Task: estimate the ML-r²SCAN+rVV10 result for Ga7AlAs8 (F-43m, no. 216).
Answer: mean lattice thermal conductivity with one isotope of each element at 300 K by the Boltzmann equation in r2SCAN 37 W/(m K)